Estimated by a model fitted to DFT

Formula & Method & Remark & Work of separation [J/m²] \\
\hline
DyH₂(111) on cubic ZnS(111)B & ML-r²SCAN+rVV10 & this method failed a lab check: work of separation & 1.54 \\
FePd(101) on Ga₄GeO₈(201̄) & ML-r²SCAN+rVV10 & this method failed a lab check: work of separation & 0.77 \\
I4/mmm Ba2HfS4(001) on Pnma Ca2Si(001) & ML-r²SCAN+rVV10 & - & 0.85 \\
LaRh₂(111) on Co₂FeSi(100) & ML-r²SCAN+rVV10 & - & 3.99 \\
LaPt₂(111) on Sr₃SiO₅(110) & ML-r²SCAN+rVV10 & this method failed a lab check: work of separation & 1.69 \\
InSe(0001) (P6₃/mmc) on Al₅C₃N(0001) & ML-r²SCAN+rVV10 & - & 0.3 \\
Immm Li2PdO2(001) on F-43m GaSb(100) & ML-r²SCAN+rVV10 & - & 0.51 \\
TiH₂(112) on CaO(100) & ML-r²SCAN+rVV10 & this method failed a lab check: work of separation & 0.91 \\
V₃Sb(111) on Mo₃Ge(111) & ML-r²SCAN+rVV10 & - & 5.63 \\
Ba₂ZnAs₂(010) on BAs(110) & ML-r²SCAN+rVV10 & - & 0.62 \\
LaZn(110) on AlGaN₂(010) [wurtzite (10-10)] & ML-r²SCAN+rVV10 & this method failed a lab check: work of separation & 2.78 \\
YSi(010) on Ni₃Sn₄(201̄) & ML-r²SCAN+rVV10 & - & 2.34 \\